# Output of a DFT surrogate for known or invented materials

ML-HSE06 gives MgAl4SiP6 (Cc, monoclinic) a high-frequency dielectric constant of 7.3.